Fe(110) on HfSi(111) (FeB structure)
functional: ML-r2SCAN+rVV10
remark: this method failed a lab check
work of separation: 3.83 J/m²

POF₃ (No. 62), (0 1 0) surface plane
functional: ML-r2SCAN+rVV10
ionization potential: 9.36 eV

Mg in Al at 550 K
functional: ML-DFT (r2SCAN)
free energy of segregation to grain boundaries: -0.32 eV

Na₂WCl₆ (No. 14)
functional: ML-r2SCAN+U
hole mass: 6.0 m_e

amorphous Si52Cr30Al18 oxynitride with 40% N
functional: an ML model of a learned potential
density: 3.19 g/cm³

Pm-3m VIr3(111) on Pmn21 Cu2HgSiS4(010)
functional: ML-r2SCAN+rVV10
remark: this method failed a lab check
work of separation: 1.85 J/m²

CsK2Au3Sb2 (R-3m), (01-15) surface
functional: ML-r2SCAN+rVV10
ionization potential: 3.23 eV

cubic CaS(100)/SiO₂(100) [P4₁2₁2]
functional: ML-r2SCAN+rVV10 with HSE06 band edges
valence offset (film less substrate): 2.39 eV

cubic ZnSe(110)/cubic Co₃O₄(100)
functional: ML-r2SCAN+rVV10 with HSE06 band edges
valence offset (film less substrate): 0.93 eV

largely disordered Y₃Ag electrode on a-HfO₂
functional: ML-DFT (r2SCAN)
remark: a learned potential made the glass
unrelaxed work of separation: 4.09 J/m²

Sc(0001) on TiO2(110) (rutile structure)
functional: ML-r2SCAN+rVV10
remark: this method failed a lab check
work of separation: 3.88 J/m²

α-CaF₂(111)/rhombohedral KNdTe₂(0001), lattice match 2
functional: ML-r2SCAN+rVV10 with HSE06 band edges
remark: 4f levels left out
valence offset (film less substrate): -6.97 eV